Machine-learning estimates, not calculations

The Ti_W-Y_W pair in bulk 2H-WS2 was studied in surrogate HSE06, where its binding energy with the Fermi level at the conduction band's bottom equals -1.65 eV.
Be on C's site next to In on C's site in diamond (C) was studied in ML-HSE06, where its equilibrium binding energy at the conduction band's bottom equals -1.88 eV.
Within ML-hybrid DFT (HSE06), an antimony substitutional next to vanadium in an interstitial position in c-silicon (remark: shallow levels aren't counted) is found to have a (+/0) level relative to the valence band maximum of 0.95 eV.
Within ML-HSE06, P replacing a Ge atom paired with substitutional S on the O sublattice in quartz-type GeO2 is found to have a binding energy when E_F lies at mid-gap of -0.08 eV.